Estimated by a model fitted to DFT

Calculations on a film of hexagonal Pt2B(10-10) on tetragonal BaCu2O2(100) with ML-estimated r²SCAN+rVV10 (remark: this method failed a lab check: work of separation) yield a work of separation of 1.82 J/m². Calculations on I-4 ZnGa2Se4(100) on Pnma CaTiO3(010) with ML-estimated r²SCAN+rVV10 yield a work of separation of 0.36 J/m².